Q: What does ML-r2SCAN+rVV10 give for monolayer SnSe2 on Pd(110)?
A: The unrelaxed separation energy per unit area is 2.33 J/m2.

Task: estimate the ML-r2SCAN+rVV10 result for the 1L-SnSe/TiS2 interface.
Answer: unrelaxed separation energy per unit area 0.41 J/m2